At the ML-HSE06 + spin-orbit coupling level, the AlAs$_{0.5625}$P$_{0.4375}$/GaAs heterojunction, coherently strained to (001)-oriented GaAs$_{0.4375}$P$_{0.5625}$ (remark: this method failed a lab check) shows a band offset CBM(second layer) − CBM(first layer) of 0.3 eV.
At the ML-HSE06 + spin-orbit coupling level, the AlSb/InP heterojunction, coherently strained to (001)-oriented InP (remark: this method failed a lab check) shows a band offset CBM(second layer) − CBM(first layer) of -0.6 eV.
At the ML-HSE06 + spin-orbit coupling level, the In$_{0.3125}$Ga$_{0.6875}$P/In$_{0.125}$Al$_{0.875}$As$_{0.3125}$Sb$_{0.6875}$ heterojunction, coherently strained to (001)-oriented In$_{0.0625}$Al$_{0.9375}$Sb (remark: this method failed a lab check) shows a band offset CBM(second layer) − CBM(first layer) of 0.9 eV.
At the ML-HSE06 + spin-orbit coupling level, the In$_{0.6875}$Ga$_{0.3125}$As$_{0.875}$Sb$_{0.125}$/In$_{0.5}$Al$_{0.5}$As$_{0.875}$Sb$_{0.125}$ heterojunction, coherently strained to (001)-oriented In$_{0.5}$Al$_{0.5}$As (remark: this method failed a lab check) shows a band offset CBM(second layer) − CBM(first layer) of 0.6 eV.
At the ML-HSE06 + spin-orbit coupling level, In0.1875Ga0.8125As0.6875Sb0.3125/InP on GaSb(001) (remark: this method failed a lab check) shows a band offset CBM(second layer) − CBM(first layer) of 0.2 eV.
According to ML-HSE06 + spin-orbit coupling, In0.125Al0.3125Ga0.5625As0.375P0.625/In0.3125Al0.1875Ga0.5As0.5Sb0.5 on In0.5625Ga0.4375As(001) (remark: this method failed a lab check) has a band offset CBM(second layer) − CBM(first layer) of 0.0 eV.
According to ML-HSE06 + spin-orbit coupling, GaAs0.0625P0.9375/GaP on AlP(110) (remark: this method failed a lab check) has a band offset CBM(second layer) − CBM(first layer) of 0.0 eV.
At the ML-HSE06 + spin-orbit coupling level, In0.125Ga0.875As0.25P0.75/AlAs0.875Sb0.125 on GaSb(001) (remark: this method failed a lab check) shows a band offset CBM(second layer) − CBM(first layer) of 0.4 eV.
According to ML-HSE06 + spin-orbit coupling, the Si$_{0.875}$Sn$_{0.125}$/Si$_{0.75}$Ge$_{0.25}$ heterojunction, coherently strained to (001)-oriented Si$_{0.25}$Ge$_{0.75}$ (remark: this method failed a lab check) has a band offset CBM(second layer) − CBM(first layer) of -0.1 eV.
According to ML-HSE06 + spin-orbit coupling, the In$_{0.125}$Ga$_{0.875}$As$_{0.625}$Sb$_{0.375}$/GaSb heterojunction, coherently strained to (001)-oriented InP (remark: this method failed a lab check) has a band offset CBM(second layer) − CBM(first layer) of 0.6 eV.
At the ML-HSE06 + spin-orbit coupling level, the In$_{0.3125}$Ga$_{0.6875}$As$_{0.6875}$P$_{0.3125}$/ZnSe$_{0.5}$Te$_{0.5}$ heterojunction, coherently strained to (001)-oriented MgS (remark: this method failed a lab check) shows a band offset CBM(second layer) − CBM(first layer) of 0.6 eV.
At the ML-HSE06 + spin-orbit coupling level, the Hg$_{0.5}$Cd$_{0.5}$S/In$_{0.6875}$Al$_{0.3125}$As heterojunction, coherently strained to (001)-oriented AlAs$_{0.25}$Sb$_{0.75}$ (remark: this method failed a lab check) shows a band offset CBM(second layer) − CBM(first layer) of 0.5 eV.
At the ML-HSE06 + spin-orbit coupling level, In0.375Al0.1875Ga0.4375As/In0.5Ga0.5P0.75Sb0.25 on In0.0625Ga0.9375P(001) (remark: this method failed a lab check) shows a band offset CBM(second layer) − CBM(first layer) of 0.0 eV.
At the ML-HSE06 + spin-orbit coupling level, the Zn$_{0.375}$Cd$_{0.625}$Se/Al$_{0.9375}$Ga$_{0.0625}$As heterojunction, coherently strained to (110)-oriented Ge$_{0.9375}$Sn$_{0.0625}$ (remark: this method failed a lab check) shows a band offset CBM(second layer) − CBM(first layer) of 0.7 eV.
According to ML-HSE06 + spin-orbit coupling, the In$_{0.3125}$Al$_{0.625}$Ga$_{0.0625}$As$_{0.625}$P$_{0.375}$/In$_{0.3125}$Al$_{0.5}$Ga$_{0.1875}$As heterojunction, coherently strained to (001)-oriented In$_{0.8125}$Ga$_{0.1875}$P (remark: this method failed a lab check) has a band offset CBM(second layer) − CBM(first layer) of -0.1 eV.
According to ML-HSE06 + spin-orbit coupling, the In$_{0.5}$Ga$_{0.5}$As/AlAs$_{0.125}$P$_{0.875}$ heterojunction, coherently strained to (001)-oriented InP (remark: this method failed a lab check) has a band offset CBM(second layer) − CBM(first layer) of 0.3 eV.
According to ML-HSE06 + spin-orbit coupling, AlSb/In0.5Al0.0625Ga0.4375Sb on GaSb(001) (remark: this method failed a lab check) has a band offset CBM(second layer) − CBM(first layer) of -0.5 eV.
According to ML-HSE06 + spin-orbit coupling, the InAs$_{0.0625}$P$_{0.9375}$/In$_{0.25}$Al$_{0.125}$Ga$_{0.625}$As$_{0.5}$Sb$_{0.5}$ heterojunction, coherently strained to (001)-oriented InP (remark: this method failed a lab check) has a band offset CBM(second layer) − CBM(first layer) of 0.2 eV.
According to ML-HSE06 + spin-orbit coupling, AlAs/In0.75Al0.25P on GaAs(110) (remark: this method failed a lab check) has a band offset CBM(second layer) − CBM(first layer) of 0.0 eV.
At the ML-HSE06 + spin-orbit coupling level, the AlSb/MgS$_{0.5}$Se$_{0.0625}$Te$_{0.4375}$ heterojunction, coherently strained to (001)-oriented InAs (remark: this method failed a lab check) shows a band offset CBM(second layer) − CBM(first layer) of -0.1 eV.
According to ML-HSE06 + spin-orbit coupling, the Zn$_{0.5625}$Mg$_{0.4375}$S$_{0.3125}$Se$_{0.6875}$/AlP$_{0.6875}$Sb$_{0.3125}$ heterojunction, coherently strained to (001)-oriented AlAs$_{0.375}$P$_{0.625}$ (remark: this method failed a lab check) has a band offset CBM(second layer) − CBM(first layer) of -0.3 eV.
According to ML-HSE06 + spin-orbit coupling, the In$_{0.25}$Ga$_{0.75}$As$_{0.1875}$Sb$_{0.8125}$/Al$_{0.125}$Ga$_{0.875}$Sb heterojunction, coherently strained to (001)-oriented AlSb (remark: this method failed a lab check) has a band offset CBM(second layer) − CBM(first layer) of 0.4 eV.
At the ML-HSE06 + spin-orbit coupling level, the In$_{0.3125}$Al$_{0.5}$Ga$_{0.1875}$As/GaAs$_{0.0625}$Sb$_{0.9375}$ heterojunction, coherently strained to (001)-oriented InP (remark: this method failed a lab check) shows a band offset CBM(second layer) − CBM(first layer) of 0.3 eV.
At the ML-HSE06 + spin-orbit coupling level, the InAs/AlAs$_{0.125}$Sb$_{0.875}$ heterojunction, coherently strained to (001)-oriented In$_{0.125}$Al$_{0.875}$Sb (remark: this method failed a lab check) shows a band offset CBM(second layer) − CBM(first layer) of 1.3 eV.
At the ML-HSE06 + spin-orbit coupling level, In0.75Al0.25As/In0.375Ga0.625As0.8125Sb0.1875 on GaAs(001) (remark: this method failed a lab check) shows a band offset CBM(second layer) − CBM(first layer) of 0.0 eV.
At the ML-HSE06 + spin-orbit coupling level, In0.6875Al0.3125As/Al0.75Ga0.25As0.5625Sb0.4375 on GaSb(110) (remark: this method failed a lab check) shows a band offset CBM(second layer) − CBM(first layer) of 0.7 eV.
According to ML-HSE06 + spin-orbit coupling, the In$_{0.8125}$Ga$_{0.1875}$As$_{0.6875}$P$_{0.3125}$/In$_{0.0625}$Al$_{0.5}$Ga$_{0.4375}$As$_{0.375}$Sb$_{0.625}$ heterojunction, coherently strained to (001)-oriented InP (remark: this method failed a lab check) has a band offset CBM(second layer) − CBM(first layer) of 1.0 eV.
At the ML-HSE06 + spin-orbit coupling level, the Hg$_{0.3125}$Zn$_{0.6875}$S/Al$_{0.9375}$Ga$_{0.0625}$As heterojunction, coherently strained to (001)-oriented AlAs (remark: this method failed a lab check) shows a band offset CBM(second layer) − CBM(first layer) of 0.7 eV.
At the ML-HSE06 + spin-orbit coupling level, In0.8125Al0.1875P/GaAs on InP(001) (remark: this method failed a lab check) shows a band offset CBM(second layer) − CBM(first layer) of -0.3 eV.
At the ML-HSE06 + spin-orbit coupling level, the In$_{0.3125}$Ga$_{0.6875}$P/AlAs$_{0.8125}$P$_{0.1875}$ heterojunction, coherently strained to (110)-oriented Ge (remark: this method failed a lab check) shows a band offset CBM(second layer) − CBM(first layer) of -0.2 eV.
At the ML-HSE06 + spin-orbit coupling level, the In$_{0.1875}$Al$_{0.8125}$Sb/In$_{0.75}$Al$_{0.0625}$Ga$_{0.1875}$As$_{0.875}$Sb$_{0.125}$ heterojunction, coherently strained to (001)-oriented GaAs (remark: this method failed a lab check) shows a band offset CBM(second layer) − CBM(first layer) of -0.4 eV.
At the ML-HSE06 + spin-orbit coupling level, the In$_{0.25}$Ga$_{0.75}$As$_{0.625}$Sb$_{0.375}$/In$_{0.75}$Ga$_{0.25}$As$_{0.5625}$P$_{0.4375}$ heterojunction, coherently strained to (001)-oriented In$_{0.25}$Al$_{0.75}$As (remark: this method failed a lab check) shows a band offset CBM(second layer) − CBM(first layer) of -0.2 eV.